Machine-learning estimates, not calculations

ML-HSE06 run on 4H-SiC, vanadium interstitial migration, q = +2 finished: migration barrier = 3.18 eV